Estimates for ideal, clean interfaces

orthorhombic dinickel germanide (100) covered by cubic MgAu(111); ML-estimated r2SCAN+rVV10; work per unit area to separate the interface into two free surfaces 2.38 J m⁻²
P42/mnm RuO2(100) on Pm-3m Fe4N(110); ML-estimated r2SCAN+rVV10; work per unit area to separate the interface into two free surfaces 3.64 J m⁻²
fergusonite gadolinium niobate (010) covered by trigonal Sb2Te(0001); ML-estimated r2SCAN+rVV10 (remark: this method failed a lab check: work of separation); work per unit area to separate the interface into two free surfaces 0.25 J m⁻²
cubic indium antimonide (110) covered by cubic tantalum carbide (100); ML-estimated r2SCAN+rVV10 (remark: this method failed a lab check: work of separation); work per unit area to separate the interface into two free surfaces 0.8 J m⁻²
tetragonal Ti5Se4(110) covered by cubic lanthanum tristannide (110); ML-estimated r2SCAN+rVV10; work per unit area to separate the interface into two free surfaces 0.92 J m⁻²
tetragonal AlInAs2(100) [zincblende (110)] covered by cubic TiRu(100); ML-estimated r2SCAN+rVV10 (remark: this method failed a lab check: work of separation); work per unit area to separate the interface into two free surfaces 3.32 J m⁻²
tetragonal MgAs4(100) covered by tetragonal iron platinum (001); ML-estimated r2SCAN+rVV10 (remark: this method failed a lab check: work of separation); work per unit area to separate the interface into two free surfaces 3.27 J m⁻²
β-Ba2TiO4(10-1) covered by bcc tungsten(110); ML-estimated r2SCAN+rVV10 (remark: this method failed a lab check: work of separation); work per unit area to separate the interface into two free surfaces 1.55 J m⁻²
monoclinic arsenic telluride (100) covered by orthorhombic chromium monoboride (010); ML-estimated r2SCAN+rVV10 (remark: this method failed a lab check: work of separation); work per unit area to separate the interface into two free surfaces 3.12 J m⁻²
trigonal discandium carbide (0001) covered by cubic LaPb3(111); ML-estimated r2SCAN+rVV10; work per unit area to separate the interface into two free surfaces 2.4 J m⁻²
tetragonal FeNi(100) covered by Heusler Co2MnGe(110); ML-estimated r2SCAN+rVV10; work per unit area to separate the interface into two free surfaces 4.43 J m⁻²
tetragonal cadmium silicon arsenide (110) covered by hexagonal tungsten carbide (10-10); ML-estimated r2SCAN+rVV10 (remark: this method failed a lab check: work of separation); work per unit area to separate the interface into two free surfaces 1.7 J m⁻²
fluorite-type PtIn2(111) covered by body-centered tetragonal indium(001); ML-estimated r2SCAN+rVV10; work per unit area to separate the interface into two free surfaces 1.28 J m⁻²
CuZn(110) in contact with potassium chloride (110); ML-estimated r2SCAN+rVV10 (remark: this method failed a lab check: a work of adhesion's change between two substrates); reversible work per unit area to separate the interface into two free surfaces 0.42 J m⁻²
fcc copper(111) covered by hexagonal LaCu2(10-11); ML-estimated r2SCAN+rVV10; work per unit area to separate the interface into two free surfaces 2.62 J m⁻²
cubic ScPtSb(110) covered by bcc molybdenum(110); ML-estimated r2SCAN+rVV10 (remark: this method failed a lab check: work of separation); work per unit area to separate the interface into two free surfaces 3.61 J m⁻²
tetragonal Nb5Te4(110) covered by rock-salt holmium arsenide (100); ML-estimated r2SCAN+rVV10; work per unit area to separate the interface into two free surfaces 0.72 J m⁻²
cubic TiIr3(111) covered by L12 trinickel silicide (111); ML-estimated r2SCAN+rVV10; work per unit area to separate the interface into two free surfaces 4.57 J m⁻²
Fm-3m Co2MnSi(110) on Pm-3m PrB6(111); ML-estimated r2SCAN+rVV10; work per unit area to separate the interface into two free surfaces 2.66 J m⁻²
Immm Rb2PtS2(013) on F-43m AlAs(110); ML-estimated r2SCAN+rVV10; work per unit area to separate the interface into two free surfaces 0.6 J m⁻²
rock-salt lithium iodide (111) covered by hcp lutetium(0001); ML-estimated r2SCAN+rVV10 (remark: this method failed a lab check: work of separation); work per unit area to separate the interface into two free surfaces 0.68 J m⁻²
F-43m HoNiSb(110) on P21/m ZrS3(001); ML-estimated r2SCAN+rVV10; work per unit area to separate the interface into two free surfaces 1.24 J m⁻²
tetragonal InGaAs2(100) [zincblende (110)] covered by tetragonal TiAlN2(001) [rock salt (100)]; ML-estimated r2SCAN+rVV10 (remark: this method failed a lab check: work of separation); work per unit area to separate the interface into two free surfaces 1.42 J m⁻²
Pm-3m Pd3Sn(100) on P-3m1 MgBr2(0001); ML-estimated r2SCAN+rVV10 (remark: this method failed a lab check: work of separation); work per unit area to separate the interface into two free surfaces 0.51 J m⁻²
hexagonal zirconium(0001) covered by orthorhombic diniobium carbide (011); ML-estimated r2SCAN+rVV10; work per unit area to separate the interface into two free surfaces 3.81 J m⁻²
rhombohedral lithium cobalt oxide (0001) covered by hexagonal SrAg5(0001); ML-estimated r2SCAN+rVV10 (remark: this method failed a lab check: work of separation); work per unit area to separate the interface into two free surfaces 1.24 J m⁻²
cubic silicon(111) covered by tetragonal copper zinc germanium selenide (101); ML-estimated r2SCAN+rVV10; work per unit area to separate the interface into two free surfaces 1.85 J m⁻²
hexagonal tungsten diselenide (0001) covered by cubic beryllium sulfide (111)A; ML-estimated r2SCAN+rVV10; work per unit area to separate the interface into two free surfaces 0.45 J m⁻²
hexagonal gadolinium indate (11-20) covered by orthorhombic Ru2Si(001); ML-estimated r2SCAN+rVV10 (remark: this method failed a lab check: work of separation); work per unit area to separate the interface into two free surfaces 1.83 J m⁻²
cubic cesium lead fluoride (110) covered by C15 ZrW2(111); ML-estimated r2SCAN+rVV10 (remark: this method failed a lab check: work of separation); work per unit area to separate the interface into two free surfaces 1.5 J m⁻²
Fm-3m YSe(100) on I-42d MgGeP2(110); ML-estimated r2SCAN+rVV10 (remark: this method failed a lab check: work of separation); work per unit area to separate the interface into two free surfaces 1.39 J m⁻²
hexagonal Hf5Ge3(10-10) covered by rhombohedral Ti5Al2C3(0001); ML-estimated r2SCAN+rVV10; work per unit area to separate the interface into two free surfaces 4.06 J m⁻²